Surrogate-model predictions

| Compound | Theory | Work per unit area to separate the interface into two free surfaces [J m⁻²] |
|---|---|---|
| Fm-3m LiH(100) on P4/nmm BiOCl(001) | ML-predicted r²SCAN+rVV10 | 0.35 |
| rhombohedral CuAlO2 (01-12)/cubic C (110) | ML-predicted r²SCAN+rVV10 | 1.63 |